Estimated by a model fitted to DFT

Formula  Case  Functional  Remark  (0/−2) thermodynamic transition level below the conduction band edge [eV]
baddeleyite-type HfO<sub>2</sub>  K<sub>i</sub>-W<sub>Hf</sub>  surrogate HSE06  shallow levels aren't counted  0.51